Surrogate-model predictions for possibly hypothetical materials (not simulated directly).

Task: estimate the ML-r²SCAN+rVV10 with HSE06 band edges result for a TaN (100) contact to 1L-GaS (remark: this method failed a lab check).
Answer: Φ_Bn 0.68 eV

Task: estimate the ML-r²SCAN+rVV10 with HSE06 band edges result for a Pd (111) contact to 1L-arsenene (remark: this method failed a lab check).
Answer: Φ_Bn 0.99 eV

Task: estimate the ML-r²SCAN+rVV10 with HSE06 band edges result for a TiSe₂ contact to 1L-GeS (remark: this method failed a lab check).
Answer: Φ_Bn 2.06 eV

Task: estimate the ML-r²SCAN+rVV10 with HSE06 band edges result for a ZrC (100) contact to 1L-ZrNCl (remark: this method failed a lab check).
Answer: Φ_Bn 0.05 eV

Task: estimate the ML-r²SCAN+rVV10 with HSE06 band edges result for a Cu (111) contact to 1L-SnS₂ (remark: this method failed a lab check).
Answer: Φ_Bn 0.25 eV

Task: estimate the ML-r²SCAN+rVV10 with HSE06 band edges result for a WSi₂ (110) contact to 1L-ZrNCl (remark: this method failed a lab check).
Answer: Φ_Bn 0.14 eV

Q: What does ML-r²SCAN+rVV10 with HSE06 band edges give for monolayer PtSe2 on CuZn(110) (remark: this method failed a lab check)?
A: The Φ_Bn is 0.89 eV.

Q: What does ML-r²SCAN+rVV10 with HSE06 band edges give for monolayer MoS2 on graphite (remark: this method failed a lab check)?
A: The Φ_Bn is 0.37 eV.

Q: What does ML-r²SCAN+rVV10 with HSE06 band edges give for a Cu (110) contact to 1L-SnSe₂ (remark: this method failed a lab check)?
A: The Φ_Bn is 0.22 eV.

Q: What does ML-r²SCAN+rVV10 with HSE06 band edges give for a Cd (10-10) contact to 1L-MoSSe (S side down) (remark: this method failed a lab check)?
A: The Φ_Bn is 0.27 eV.

Q: What does ML-r²SCAN+rVV10 with HSE06 band edges give for a HfN (100) contact to 1L-WSi₂N₄ (remark: this method failed a lab check)?
A: The Φ_Bn is -0.02 eV.

Q: What does ML-r²SCAN+rVV10 with HSE06 band edges give for a Cu (100) contact to 1L-arsenene (remark: this method failed a lab check)?
A: The Φ_Bn is 0.70 eV.

Q: What does ML-r²SCAN+rVV10 with HSE06 band edges give for a 1T-TaS₂ contact to 1L-α-In₂Se₃ (octahedral In down) (remark: this method failed a lab check)?
A: The Φ_Bn is 0.01 eV.

Task: estimate the ML-r²SCAN+rVV10 with HSE06 band edges result for monolayer ZrSe2 on VSe2 (remark: this method failed a lab check).
Answer: Φ_Bn 0.36 eV

Q: What does ML-r²SCAN+rVV10 with HSE06 band edges give for a Cu (111) contact to 1L-TiS₃ (remark: this method failed a lab check)?
A: The Φ_Bn is 0.19 eV.

Task: estimate the ML-r²SCAN+rVV10 with HSE06 band edges result for a CoSi₂ (111) contact to 1L-GeS (remark: this method failed a lab check).
Answer: Φ_Bn 1.29 eV